Learned estimates of DFT results for materials that may not exist (not calculations).

[ML-r²SCAN] cobalt monoboride in Pm-3m, No. 221, Co/B site exchange, charge: 0: formation energy of a close antisite pair = 4.08 eV
[ML-r²SCAN] PdTe4 in P2/m, No. 10, Pd/Te site exchange, charge: 0: formation energy of a close antisite pair = 1.27 eV
[ML-r²SCAN] Na2ThMn2Tl2Co3 in P6/mmm, No. 191, Co/Th site exchange, charge: 0: formation energy of a close antisite pair = 2.73 eV
[ML-r²SCAN] Sr2La4H2SeO12 in P1, No. 1, La/Sr site exchange, charge: 0: formation energy of a close antisite pair = -0.08 eV
[ML-r²SCAN] Li2ZrSn in Fm-3m, Sn and Zr on each other's sites, charge: 0: formation energy of a close antisite pair = 1.58 eV
[ML-r²SCAN] YScSe2 in Fd-3m, No. 227, Sc/Se site exchange, charge: 0: formation energy of a close antisite pair = 6.54 eV
[ML-r²SCAN+rVV10] Y4Si3Se in I4/mmm, No. 139, Si/Se site exchange, charge: 0: formation energy of a close antisite pair = 0.24 eV
[ML-r²SCAN] YGaO3 in Pnma, No. 62, Ga/Y site exchange, charge: 0: formation energy of a close antisite pair = 2.90 eV
[ML-r²SCAN] SrAg4Zn in P-6m2, No. 187, Ag/Sr site exchange, charge: 0: formation energy of a close antisite pair = 1.87 eV
[ML-r²SCAN] Cs2LiAlTl2Ag2F18 in Amm2, Li and Tl on each other's sites, charge: 0: formation energy of a close antisite pair = 0.92 eV
[ML-r²SCAN] BaAg2SiSeS3 in Cm, No. 8, Ba/Si site exchange, charge: 0: formation energy of a close antisite pair = 4.54 eV
[ML-r²SCAN] Ta18Al21V6Zn7 in I4mm, No. 107, Ta/Al site exchange, charge: 0: formation energy of a close antisite pair = 0.44 eV
[ML-r²SCAN] La2Rh3P5 in Ibam, Rh and P on each other's sites, charge: 0: formation energy of a close antisite pair = 2.27 eV
[ML-r²SCAN] Ta2Fe in I4/mcm, No. 140, Fe/Ta site exchange, charge: 0: formation energy of a close antisite pair = 1.79 eV
[ML-r²SCAN] LaMg6In2 in P4/mmm, No. 123, In/La site exchange, charge: 0: formation energy of a close antisite pair = 2.22 eV
[ML-r²SCAN] PdIn in P63/mmc, No. 194, Pd/In site exchange, charge: 0: formation energy of a close antisite pair = 2.21 eV
[ML-r²SCAN] ZrFeSi in Pnma, Fe and Si on each other's sites, charge: 0: formation energy of a close antisite pair = 2.61 eV
[ML-r²SCAN] AcAgS in P-62m, Ac and Ag on each other's sites, charge: 0: formation energy of a close antisite pair = 3.13 eV
[ML-r²SCAN+rVV10] zinc telluride in P63mc, No. 186, Te/Zn site exchange, charge: 0: formation energy of a close antisite pair = 5.53 eV
[ML-r²SCAN+rVV10] CaAl2Se4 in P-3m1, No. 164, Se/Al site exchange, charge: 0: formation energy of a close antisite pair = 3.20 eV
[ML-r²SCAN] Hf2Cd2Cu5BS10 in R-3, Cu and Cd on each other's sites, charge: 0: formation energy of a close antisite pair = 0.47 eV
[ML-r²SCAN] SrLa6In5 in Immm, No. 71, Sr/In site exchange, charge: 0: formation energy of a close antisite pair = 0.88 eV
[ML-r²SCAN] LaAuIn in Pnma, No. 62, In/Au site exchange, charge: 0: formation energy of a close antisite pair = 0.46 eV
[ML-r²SCAN] Cu3MoO6 in Pa-3, No. 205, Mo/O site exchange, charge: 0: formation energy of a close antisite pair = 9.22 eV